{"formula": "ML GaTe/1T-TaSe2", "xc": "ML-r²SCAN+rVV10 with HSE06 band edges", "remark": "this method failed a lab check", "n-type barrier height [eV]": 1.3}